Values estimated by a neural network for known or invented materials.

At the ML-HSE06 + spin-orbit coupling level, an In₀.₁₂₅Al₀.₃₇₅Ga₀.₅P/InAs₀.₉₃₇₅P₀.₀₆₂₅ heterostructure (substrate: GaAs(001)) (remark: this method failed a lab check) shows a band offset CBM(InAs₀.₉₃₇₅P₀.₀₆₂₅) − CBM(In₀.₁₂₅Al₀.₃₇₅Ga₀.₅P) of -0.63 eV.
According to ML-HSE06 + spin-orbit coupling, an Al₀.₆₂₅Ga₀.₃₇₅P/In₀.₆₂₅Ga₀.₃₇₅P heterostructure (substrate: GaAs(001)) (remark: this method failed a lab check) has a band offset CBM(In₀.₆₂₅Ga₀.₃₇₅P) − CBM(Al₀.₆₂₅Ga₀.₃₇₅P) of 0.15 eV.
According to ML-HSE06 + spin-orbit coupling, an In₀.₀₆₂₅Ga₀.₉₃₇₅As₀.₆₈₇₅Sb₀.₃₁₂₅/GaAs₀.₅Sb₀.₅ heterostructure (substrate: InP(110)) (remark: this method failed a lab check) has a band offset CBM(GaAs₀.₅Sb₀.₅) − CBM(In₀.₀₆₂₅Ga₀.₉₃₇₅As₀.₆₈₇₅Sb₀.₃₁₂₅) of 0.22 eV.
According to ML-HSE06 + spin-orbit coupling, a GaAs₀.₄₃₇₅Sb₀.₅₆₂₅/GaAs heterostructure (substrate: InAs(001)) (remark: this method failed a lab check) has a band offset CBM(GaAs) − CBM(GaAs₀.₄₃₇₅Sb₀.₅₆₂₅) of -0.26 eV.
At the ML-HSE06 + spin-orbit coupling level, In0.8125Ga0.1875As/In0.625Al0.375As0.625P0.375 on GaSb(001) (remark: this method failed a lab check) shows a band offset CBM(In₀.₆₂₅Al₀.₃₇₅As₀.₆₂₅P₀.₃₇₅) − CBM(In₀.₈₁₂₅Ga₀.₁₈₇₅As) of 0.63 eV.
According to ML-HSE06 + spin-orbit coupling, an In₀.₅Ga₀.₅As/CdS₀.₂₅Se₀.₆₂₅Te₀.₁₂₅ heterostructure (substrate: CdSe(001)) (remark: this method failed a lab check) has a band offset CBM(CdS₀.₂₅Se₀.₆₂₅Te₀.₁₂₅) − CBM(In₀.₅Ga₀.₅As) of 0.22 eV.
At the ML-HSE06 + spin-orbit coupling level, a MgS/Zn₀.₄₃₇₅Cd₀.₅₆₂₅S heterostructure (substrate: AlAs₀.₈₇₅Sb₀.₁₂₅(001)) (remark: this method failed a lab check) shows a band offset CBM(Zn₀.₄₃₇₅Cd₀.₅₆₂₅S) − CBM(MgS) of -1.09 eV.
At the ML-HSE06 + spin-orbit coupling level, In0.4375Al0.5625As/Sn on Si0.21875Ge0.78125(110) (remark: this method failed a lab check) shows a band offset CBM(Sn) − CBM(In₀.₄₃₇₅Al₀.₅₆₂₅As) of -0.27 eV.